{"compound": "Fm-3m ScAs(100) on F-43m CdSe(100)", "method": "ML-r2SCAN+rVV10", "remark": "this method failed a lab check", "W_sep [J m-2]": 0.72}
{"compound": "Y3Os on amorphous Al2O3", "method": "ML-r²SCAN", "remark": "a learned potential made the glass", "W_sep (unrelaxed) [J m-2]": 3.19}
{"compound": "Fr₂K₂O₅N₂", "space_group": "Immm", "method": "ML-HSE06", "predicted E_gap [eV]": 1.10}
{"compound": "HfAl₃₉N₄₀", "space_group": "Cm", "method": "ML-r²SCAN", "electron effective mass [m_e]": 0.51}
{"compound": "Zn₄Co", "space_group": "Im3̄m", "method": "ML-r²SCAN", "bulk modulus [GPa]": 104}
{"compound": "InPdZr", "space_group": "P6₃/mmc", "method": "ML-r²SCAN", "E_f [eV/atom]": -0.63}
{"compound": "GeMnO2", "space_group": "Pmmn", "method": "ML-r2SCAN+U", "predicted E_gap [eV]": 0.35}
{"compound": "Im-3m Na(100) on I4/mmm TiAl3(001)", "method": "ML-r2SCAN+rVV10", "remark": "this method failed a lab check", "W_sep [J m-2]": 1.08}